At the ML-DFT-r2SCAN level, Ba2Au4GeSi3 [P-4m2] shows a rigidity modulus of 36.5 GPa.
At the ML-DFT-r2SCAN level, amorphous Pb44Hf41Al15 oxide (remark: a learned potential made the glass) shows a static dielectric constant ε<sub>0</sub> of 19.3.
At the ML-r2SCAN+rVV10 level, the TiN(001)/Li<sub>2</sub>CO<sub>3</sub>(001) interface (remark: this method failed a lab check) shows a work of interfacial separation per unit area of 0.51 J/m2.
According to ML-r2SCAN+rVV10, CaGdO2 [R-3m] has an E<sub>form</sub> of -3.14 eV atom⁻¹.